Approximate values from a learned model:

The (0 1 3) surface of Rh2Si (Pnma) was studied in ML-BEEF-vdW, on RPBE's structures, where its adsorption energy of O by BEEF-vdW equals 0.13 eV.
Within ML-r²SCAN, the (0 0 1) surface of NiCo4Sc5 (P4/mmm) is found to have an adsorption energy of H by r2SCAN of -0.92 eV.
Within ML-RPBE, the (1 1 0) surface of Sc5Ga2Cu3Ni5Sb10Ir5 (P1) is found to have an adsorption energy of H by RPBE of -0.46 eV.
Within an ML model of the study of adsorption in HSE06+D4 (starting from r2SCAN's structures), the (0 0 1) surface of calcium scandium oxide (Cmcm) is found to have an adsorption energy of F by HSE06+D4 of 0.17 eV.
The (10-10) surface of InCu2 (P-62m) was studied in ML-RPBE, where its adsorption energy of N by RPBE equals 1.29 eV.
Within ML-RPBE, the (1 0 0) surface of Zn5AgCa2 (Cmcm) is found to have an adsorption energy of CO by RPBE of -0.55 eV.
The (0 0 1) surface of NiAg5Sr (Cmcm) was studied in ML-RPBE, where its adsorption energy of H by RPBE equals -0.26 eV.
Within ML-RPBE, the (1 2 0) surface of TlCa6Li2 (Fmmm) is found to have an adsorption energy of N by RPBE of -1.53 eV.
Within ML-RPBE, the (0 1 0) surface of Hf5TbC6 (Immm) is found to have an adsorption energy of OH by RPBE of -0.26 eV.
The (10-12) surface of Ir7UN2 (P-31m) was studied in ML-RPBE, where its adsorption energy of OH by RPBE equals -0.42 eV.
The (10-10) surface of PaCo2Zn (P63/mmc) was studied in ML-RPBE, where its adsorption energy of O by RPBE equals -1.78 eV.
Within an ML model of the study of adsorption in HSE06+D4 (starting from r2SCAN's structures), the (10-14) surface of bismuth orthoborate (R-3c) is found to have an adsorption energy of OH by HSE06+D4 of 1.98 eV.
The (1 0 0) surface of AuSc2Si3 (Fmmm) was studied in ML-r²SCAN, where its adsorption energy of F by r2SCAN equals -2.26 eV.
Within an ML model of the study of adsorption in HSE06 (starting from r2SCAN+rVV10's structures), the (0001) surface of Sb2Te2S (R-3m) is found to have an adsorption energy of CO by HSE06 of 0.03 eV.
The (100) surface of Ge3As3PdPt2 (C2/c) was studied in ML-r²SCAN, where its adsorption energy of NH3 by r2SCAN equals -0.86 eV.
Within ML-RPBE, the (11-23) surface of Zn2Co3Ge2 (R-3m) is found to have an adsorption energy of C by RPBE of 2.37 eV.
Within ML-r²SCAN, the (0 1 0) surface of NbTi2C3 (Pnma) is found to have an adsorption energy of OH by r2SCAN of -0.16 eV.
Within ML-RPBE, the (10-1) surface of Ta3Mn2Al9V2Ga6 (C2/m) is found to have an adsorption energy of H by RPBE of -0.47 eV.
Within ML-r²SCAN, the (1 0 2) surface of SnNi2Y2Te (I-42d) is found to have an adsorption energy of H2O by r2SCAN of -1.05 eV.
Within ML-RPBE, the (101) surface of HfUAgH3 (P4/nmm) is found to have an adsorption energy of N by RPBE of -1.87 eV.
Within ML-r²SCAN, the (1 0 0) surface of PbScGe (P2_13) is found to have an adsorption energy of S by r2SCAN of -1.71 eV.
The (1 0 0) surface of AlNiCo2 (Fm-3m) was studied in ML-RPBE, where its adsorption energy of N by RPBE equals -0.72 eV.
The (11-20) surface of Al6Mg2SrC6 (P-3m1) was studied in ML-RPBE, where its adsorption energy of C by RPBE equals 2.29 eV.
Within an ML model of the study of adsorption in HSE06 (starting from r2SCAN+rVV10's structures), the (1 0 0) surface of Ga2Ta3C (P4_132) is found to have an adsorption energy of CO by HSE06 of -2.41 eV.
Within ML-RPBE, the (1 0 0) surface of PtLaSi (P2_13) is found to have an adsorption energy of H by RPBE of -0.39 eV.
The (1 1 0) surface of GaCu3 (Fm-3m) was studied in an ML model of the study of adsorption in HSE06 (starting from r2SCAN's structures), where its adsorption energy of H by HSE06 equals -0.21 eV.
The (0 1 0) surface of NaRbGeO3 (Pna2_1) was studied in ML-RPBE, where its adsorption energy of OH by RPBE equals 1.43 eV.
Within an ML model of the study of adsorption in HSE06 (starting from r2SCAN's structures), the (0 1 0) surface of SrSiN2 (Cmce) is found to have an adsorption energy of O by HSE06 of 1.35 eV.
The (01-12) surface of Cd2Be3Si5Sb6As4 (P3) was studied in an ML model of the study of adsorption in HSE06+D4 (starting from r2SCAN+rVV10's structures), where its adsorption energy of S by HSE06+D4 equals -1.00 eV.
Within ML-r²SCAN, the (1 1 1) surface of CuY2B (Amm2) is found to have an adsorption energy of S by r2SCAN of -3.64 eV.
The (0 1 0) surface of InBe2Si2N5 (C2) was studied in an ML model of the study of adsorption in HSE06 (starting from r2SCAN+rVV10's structures), where its adsorption energy of S by HSE06 equals -0.66 eV.
The (130) surface of TiCuIn (Cmcm) was studied in ML-RPBE, where its adsorption energy of H by RPBE equals -0.57 eV.